Surrogate-model predictions

At the surrogate HSE06 level, a Hf atom occupying a Ga site paired with Te replacing an As atom in zinc-blende GaAs shows a binding energy of the pair in charge state +2 of -0.36 eV.
At the estimated HSE06 level, the first-neighbour pair formed by substitutional Se on the C site and the C-on-Si substitution in 4H-SiC (space group P63mc) shows a binding energy for all-neutral constituents of 2.09 eV.
According to ML-HSE06, the Cr_i-Cu_i complex in low quartz (SiO2) has a binding energy (positive if they attract) (Fermi level at the conduction band's bottom) of 0.56 eV.
According to ML-estimated HSE06, the In_Be-La_Be complex in wurtzite BeO (space group P63mc) (remark: shallow levels aren't counted) has a +2/0 ionization level above the VBM of 6.46 eV.
According to surrogate r2SCAN, the +2 state of W in interstitial configuration in Ga2O3 (β-phase) has a diffusion barrier of 1.27 eV.
At the ML-predicted r2SCAN level, Sb(i) with charge +1 in Al2O3 (space group C2/m) (θ-phase) shows a diffusion barrier of 0.55 eV.
At the surrogate HSE06 level, the Be_i-Be_i complex in wurtzite GaN (space group P63mc) (remark: shallow levels aren't counted) shows a +2/+1 charge-state transition energy above the VBM of 3.04 eV.
At the ML-predicted HSE06 level, a single B atom replacing Si paired with a single Ga atom replacing Si at nearest-neighbour distance in silicon shows a pair binding energy for a Fermi level at the valence band's top of 0.2 eV.
At the ML-HSE06 level, Cd at a W site next to Ta substituting for W in 2H-WSe2 (space group P63/mmc) (remark: shallow levels aren't counted) shows a transition level above valence band (-1/-2) of 0.84 eV.
At the estimated HSE06 level, a complex of cadmium at a zirconium site and a chlorine atom at an interstitial site in zircon, ZrSiO4 (remark: shallow levels aren't counted) shows a CBM-referenced depth of ε(-1/-2) of 2.21 eV.
According to ML-estimated HSE06, the first-neighbour pair formed by one Fe atom in an interstitial position and Te occupying one O site in bixbyite In2O3 has a complex binding energy, Te_O(0) + Fe_i(+1) → Te_O–Fe_i(+1) of 0.24 eV.
At the ML-HSE06 level, a complex of Y replacing an In atom and a Fe interstitial in InGaZnO4 (space group P2/m) (an ordered alloy) (remark: shallow levels aren't counted) shows a location of ε(+1/0) above the valence band edge of 2.86 eV.
According to estimated HSE06, Sc on the Si site beside Ca replacing a Si atom in β-Si3N4 has a binding energy (Fermi level at mid-gap) of -1.15 eV.
According to ML-HSE06, the Sn_Ga-Sn_Ga pair in zinc-blende GaP has a defect-pair binding energy for Sn_Ga(+1) + Sn_Ga(+1) → Sn_Ga–Sn_Ga(+2) of -0.34 eV.
At the ML-predicted HSE06 level, a nearest-neighbor pair of a vacant Zr site and a vacancy on the Zr site in Hf0.5Zr0.5O2 in hafnia's polar orthorhombic form, with Hf and Zr in alternate (001) planes shows a binding energy (attraction positive) for v_Zr(-2) + v_Zr(-2) → v_Zr–v_Zr(-4) of 1.02 eV.
According to ML-HSE06, the nearest-neighbour pair of a vacancy left by a missing O atom and Y at a site normally held by Mg in rock-salt MgO (remark: shallow levels aren't counted) has a transition level above valence band (+3/+2) of 1.91 eV.
At the ML-estimated r2SCAN level, interstitially diffusing N, q = +1 in AlAs (space group F-43m) (zinc-blende) shows an activation energy for migration of 1.47 eV.
According to ML-estimated HSE06, a vacancy of O next to interstitial Li in ferroelectric orthorhombic HfO2 has a stabilization energy of the pair in v_O(-2) + Li_i(-1) → v_O–Li_i(-3) of 1.13 eV.
According to surrogate HSE06, Al on B's site next to Ga on B's site in bulk hexagonal BN has a neutral binding energy of -0.1 eV.
According to surrogate r2SCAN, Mo_Ta–V_Ta pair in rock-salt TaC has an energy barrier for diffusion (excluding formation) of 4.86 eV.
According to ML-HSE06, the Li_i-N_i complex in wurtzite ZnO (space group P63mc) has a reaction energy gain for Li_i(+1) + N_i(0) → Li_i–N_i(+1) of 0.39 eV.
According to surrogate HSE06, a lithium interstitial next to an extra, interstitial nickel atom in germanium has a pair binding energy at total charge +1 of 0.11 eV.
At the ML-predicted HSE06 level, the Cl_S-Na_i pair in bulk 2H-WS2 (remark: shallow levels aren't counted) shows a +1/0 level relative to the VBM of 1.39 eV.
At the ML-estimated HSE06 level, a complex of a W atom occupying a C site and a Be atom at an interstitial site in diamond shows a binding energy in the neutral charge state of 1.76 eV.